Ag₂CS₅ (space group P1) / ML-r²SCAN+rVV10 / B/G 2.36
Ag₄Ba₃Sr₄ (space group Immm) / ML-r2SCAN / reflectance at a wavelength of 550 nm 60.1 %
P63mc InN(10-10) on P4/nmm LaCuOS(001) / ML-r²SCAN+rVV10 / interface dipole potential 0.30 eV
ScNb3(SbO4)6 (space group R3) / ML-r2SCAN / maximum e_31,f of a clamped film 0.40 C m⁻²